Estimates, from a fitted model

# ML-estimated volume per atom [Å^3]; ML-estimated highest Raman-active frequency [cm-1]; ML-estimated temperature of fusion [K]
Gd2Te4SeO14: 14.8 839 1118
VKS2Se8: 26 420 712
monoclinic Ba3Ge2As4 (space group C2/c): 31 268 1397
PdCu2O2Cl2: 16.0 670 1003
BeAl2H8: 11.7 2287 467
VAlH2O5: 9.9 2344 1048
Cr2TiO8: 13.9 993 964
SeS3Cl2O5: 19.8 1023 307